Surrogate-model predictions

{"formula": "HfO2", "sg": "P21/c", "case": "Pd migration by the interstitial mechanism, monoclinic, charge +2", "xc": "ML-predicted r2SCAN", "migration barrier [eV]": 3.68}
{"formula": "alpha-alumina", "sg": "R-3c", "case": "(Ni_i–V_O) defect complex", "xc": "ML-HSE06", "complex binding energy (energy released on pairing) for (V_O–Ni_i)[3+] from V_O[2+] + Ni_i[+] [eV]": -0.29}
{"formula": "4H-silicon carbide", "sg": "P63mc", "case": "(Sn_C–Pd_C) defect complex", "xc": "ML-estimated HSE06", "complex binding energy (energy released on pairing) for (Pd_C–Sn_C)[−] from Pd_C[−] + Sn_C[0] [eV]": 0.33}